Rough figures, taken from calculations and perturbed at random

approximate hybrid DFT (HSE06) run on Si2N2O in No. 36, Vac_Si–O_N center (remark: O_N–v_Si can rearrange into a lower defect) finished: (−/2−) CTL above the VBM = 3.14 eV